Estimates for ideal, clean interfaces

According to ML-predicted r2SCAN+rVV10, the Rh(100) (Fm3̄m)/MgAu(100) (Pm3̄m) interface has a work per unit area to separate the interface into two free surfaces of 3.69 J/m².

At the ML-predicted r2SCAN+rVV10 level, the YIr₂(111) (Fd3̄m)/C(111) (Fd3̄m) interface (remark: this method failed a lab check: work of separation) shows a work per unit area to separate the interface into two free surfaces of 4.28 J/m².

At the ML-predicted r2SCAN+rVV10 level, the Nb₄O₅(100) (P4₂/nmc)/Y₂BiO₂(101) (I4/mmm) interface shows a work per unit area to separate the interface into two free surfaces of 2.55 J/m².

According to ML-predicted r2SCAN+rVV10, the SiSe₂(010) (Ibam)/CuI(110) (F4̄3m) interface has a work per unit area to separate the interface into two free surfaces of 0.16 J/m².